Estimated by a model fitted to DFT

compound	case	functional	remark	charge-state transition level (3+/2+) referenced to the VBM [eV]
4H-SiC	In-Co pair (In<sub>C</sub>–Co<sub>i</sub>)	surrogate DFT-HSE06	shallow levels aren't counted	0.1